Estimates for ideal, clean interfaces

At the surrogate r2SCAN+rVV10 level, Fm-3m TaC(100) on Pm-3m PbTiO3(100) (remark: this method failed a lab check: work of separation) shows an interfacial work of separation of 1.5 J/m².
According to surrogate r2SCAN+rVV10, Pm-3m AuZn(110) on Fd-3m Ti2C(110) has an interfacial work of separation of 3.8 J/m².
According to surrogate r2SCAN+rVV10, Rh (100) [Fm$\bar{3}$m] grown on HfZrO$_{4}$ (110) [P$\bar{1}$] [baddeleyite (110)] (remark: this method failed a lab check: work of separation) has an interfacial work of separation of 1.8 J/m².
At the surrogate r2SCAN+rVV10 level, HfO$_{2}$ (110) [Pca2$_{1}$] grown on CdCN$_{2}$ (01$\bar{1}$2) [R$\bar{3}$m] shows an interfacial work of separation of 1.7 J/m².
According to surrogate r2SCAN+rVV10, P63/mmc AuSn(10-11) on Fm-3m TaC(100) has an interfacial work of separation of 1.6 J/m².
According to surrogate r2SCAN+rVV10, CoGa (110) [Pm$\bar{3}$m] grown on KNdS$_{2}$ (0001) [R$\bar{3}$m] (remark: this method failed a lab check: work of separation) has an interfacial work of separation of 0.4 J/m².
At the surrogate r2SCAN+rVV10 level, Sr$_{2}$NBr (0001) [R$\bar{3}$m] grown on YPO$_{4}$ (100) [I4$_{1}$/amd] shows an interfacial work of separation of 0.3 J/m².
According to surrogate r2SCAN+rVV10, Cmc21 MoP2(010) on Cmcm Zr3AlN(001) has an interfacial work of separation of 2.6 J/m².
According to surrogate r2SCAN+rVV10, Pm-3m HfRu(100) on Fd-3m Ge(100) (remark: this method failed a lab check: work of separation) has an interfacial work of separation of 3.6 J/m².
At the surrogate r2SCAN+rVV10 level, the Cr (110)–α-silicon nitride-structured Si$_{3}$N$_{4}$ (10$\bar{1}$0) interface (remark: this method failed its lab check) shows an interfacial work of separation of 2.7 J/m².
According to surrogate r2SCAN+rVV10, Pnma PdGe(101) on I41/amd ScVO4(101) (remark: this method failed a lab check: work of separation) has an interfacial work of separation of 0.7 J/m².
According to surrogate r2SCAN+rVV10, CdO (100) [Fm$\bar{3}$m] grown on Bi$_{2}$GeO$_{5}$ (100) [Cmc2$_{1}$] has an interfacial work of separation of 1.3 J/m².
At the surrogate r2SCAN+rVV10 level, NbN (100) [Fm$\bar{3}$m] grown on Mn$_{2}$Au (103) [I4/mmm] shows an interfacial work of separation of 2.1 J/m².
At the surrogate r2SCAN+rVV10 level, TiB (001) [Pnma] grown on Cr$_{3}$Si (110) [Pm$\bar{3}$n] shows an interfacial work of separation of 5.1 J/m².
According to surrogate r2SCAN+rVV10, Rh(111) on LiAlO2(100) (γ-LiAlO2 structure) (remark: this method failed a lab check: a work of adhesion's change between two substrates) has an interfacial work of separation of 0.8 J/m².
At the surrogate r2SCAN+rVV10 level, HfSi$_{2}$ (021) [Cmcm] grown on Ba$_{3}$W$_{2}$O$_{9}$ (11$\bar{2}$3) [R$\bar{3}$c] (remark: this method failed a lab check: work of separation) shows an interfacial work of separation of 0.9 J/m².
At the surrogate r2SCAN+rVV10 level, TaN (10$\bar{1}$0) [P$\bar{6}$m2] grown on Sr$_{2}$NBr (0001) [R$\bar{3}$m] (remark: this method failed a lab check: work of separation) shows an interfacial work of separation of 0.2 J/m².
According to surrogate r2SCAN+rVV10, P-6m2 MoC(11-20) on Pm-3m TmAu(111) has an interfacial work of separation of 3.2 J/m².
According to surrogate r2SCAN+rVV10, Pm-3m LaZn(111) on P21/c Pt5Se4(001) has an interfacial work of separation of 2.3 J/m².
At the surrogate r2SCAN+rVV10 level, RbDyO$_{2}$ (10$\bar{1}$4) [R$\bar{3}$m] grown on MgAl$_{2}$Se$_{4}$ (0001) [R$\bar{3}$m] shows an interfacial work of separation of 0.3 J/m².
At the surrogate r2SCAN+rVV10 level, Ama2 Sr2GeSe4(100) on Fm-3m BaF2(110) shows an interfacial work of separation of 0.7 J/m².
At the surrogate r2SCAN+rVV10 level, Fm-3m ThGe(100) on P63/mmc Os(0001) shows an interfacial work of separation of 3.6 J/m².
According to surrogate r2SCAN+rVV10, SrSi$_{6}$N$_{8}$ (100) [Imm2] grown on Li$_{2}$ZrF$_{6}$ (10$\bar{1}$0) [P$\bar{3}$1m] has an interfacial work of separation of 1.6 J/m².
According to surrogate r2SCAN+rVV10, Cmcm NiB(110) on P4/nmm LaCuOS(102) (remark: this method failed a lab check: work of separation) has an interfacial work of separation of 1.4 J/m².